Surrogate-model predictions for materials that may not exist (not first-principles results)

V₂SrO₆ (P2₁/c) | ML-DFT (r2SCAN) | B/G 1.84
CaBiAgO5 (P21/c) | ML-r2SCAN+U | B/G 2.40
EuMoP₂O₈ (P1̄) | ML-r2SCAN+U | B/G 1.79
AlLaSn (Cmcm) | ML-DFT (r2SCAN) | B/G 1.55
Co₅ZnO₈ (F4̄3m) | ML-DFT (r2SCAN) | B/G 2.54
Ba₅W₂O₁₁ (C2/c) | ML-DFT (r2SCAN) | B/G 2.67
Mg24ZnNi7O32 (Pm-3m) | ML-r2SCAN+U | B/G 1.37
PtRuMg₄Ca₂ (Amm2) | ML-DFT (r2SCAN) | B/G 1.96
Mo₂InLiO₈ (C2/c) | ML-DFT (r2SCAN) | B/G 2.14
Ga₅Au₂Ba (Fm3̄m) | ML-DFT (r2SCAN) | B/G 2.75
Ta2Nb9 (C2/m) | ML-DFT (r2SCAN) | B/G 5.53
RhCdCa₂O₆ (P4/nmm) | ML-DFT (r2SCAN) | B/G 2.87
MgCa₂SbAs (P2₁/m) | ML-r2SCAN+rVV10 | B/G 1.67
Ni₆LaGe₄ (P6̄m2) | ML-DFT (r2SCAN) | B/G 2.68
Te₆H₁₂CaO₁₂Se₂ (P1̄) | ML-r2SCAN+rVV10 | B/G 1.88
Ta₃La₅Se₇S₄ (P3m1) | ML-DFT (r2SCAN) | B/G 2.10
BeSbTe₂I (C2/m) | ML-r2SCAN+rVV10 | B/G 1.67
Sb₃BiS (P2₁/m) | ML-r2SCAN+rVV10 | B/G 1.73
Bi2MoO6 (Pca21) | ML-DFT (r2SCAN) | B/G 1.229
YGa5 (Cmmm) | ML-DFT (r2SCAN) | B/G 2.66
YHfN2 (I41/amd) | ML-DFT (r2SCAN) | B/G 1.38
NiSn(PO4)2 (Cm) | ML-DFT (r2SCAN) | B/G 1.33
GeCoPt₄ (Pmmm) | ML-DFT (r2SCAN) | B/G 2.97
TiBa₄P₄ (P4̄3n) | ML-r2SCAN+rVV10 | B/G 2.18